Rough figures, taken from calculations and perturbed at random

crystal	symmetry	case	theory	remark	result
m-hafnium oxide	-	nitrogen dopant on an oxygen site paired with a titanium dopant on a hafnium site	approximate HSE06	-	E_c − ε(-1/-2) 1.21 eV
alpha-Al2O3	R-3c	Cl on O's site next to Zr on Al's site	approximate HSE06	Cl_O–Zr_Al(-1) has rearranged away from the named sites; the host may rearrange around Cl_O–Zr_Al(-1); Cl_O–Zr_Al(-2) has rearranged away from the named sites; the host may rearrange around Cl_O–Zr_Al(-2)	ε(-1/-2) − E_v 8.29 eV
bixbyite indium oxide	-	silicon dopant on an indium site paired with a tungsten dopant on an indium site	approximate HSE06	-	pair binding energy (isolated defects minus complex) for (Si_In-W_In)⁺⁴ from Si_In⁺¹ + W_In⁺³ 0.03 eV
HZO	Pc	lanthanum dopant on a hafnium site paired with a lanthanum dopant on a zirconium site, alloy in an ordered configuration	approximate HSE06	the host may rearrange around La_Hf–La_Zr(+2); the host may rearrange around La_Hf–La_Zr(+1)	ε(+2/+1) − E_v 0.35 eV
silicon	-	bismuth substitutional paired with a platinum substitutional	approximate HSE06	-	pair binding energy (isolated defects minus complex) for E_F at midgap 0.2 eV
wurtzite GaN	P63mc	C on N's site next to Li on Ga's site	approximate HSE06	C_N–Li_Ga(+5) can rearrange into a lower defect; C_N–Li_Ga(+5) may not be converged; C_N–Li_Ga can rearrange into a lower defect; the host may rearrange around C_N(+3)	pair binding energy (isolated defects minus complex) for (C_N-Li_Ga)⁺⁵ from C_N⁺³ + Li_Ga⁺¹ + h⁺ 5.72 eV
cubic boron arsenide	F-43m	carbon dopant on an arsenic site paired with a boron vacancy	approximate HSE06	-	pair binding energy (isolated defects minus complex) for E_F at the CBM -0.95 eV
monoclinic zirconia	P21/c	germanium dopant on a zirconium site paired with a niobium dopant on a zirconium site	approximate HSE06	-	pair binding energy (isolated defects minus complex) for (Ge_Zr-Nb_Zr)⁻² from Ge_Zr⁻² + Nb_Zr⁰ 0.24 eV
beta-gallium oxide	C2/m	magnesium dopant on a gallium site paired with a gallium vacancy	approximate HSE06	Mg_Ga–v_Ga(-3) may not be converged; Mg_Ga–v_Ga can rearrange into a lower defect	E_c − ε(-2/-3) 2.66 eV
germanium	-	boron substitutional paired with an antimony substitutional	approximate HSE06	-	pair binding energy (isolated defects minus complex) for (B_Ge-Sb_Ge)⁰ from B_Ge⁻¹ + Sb_Ge⁺¹ 0.4 eV
4H-silicon carbide	-	phosphorus dopant on a carbon site paired with hydrogen at an interstitial site	approximate HSE06	-	pair binding energy (isolated defects minus complex) for (P_C-H_i)⁰ from P_C⁺¹ + H_i⁻¹ 1.47 eV
aluminum nitride	-	boron dopant on an aluminum site paired with a nitrogen interstitial	approximate HSE06	-	E_c − ε(+3/+2) 5.04 eV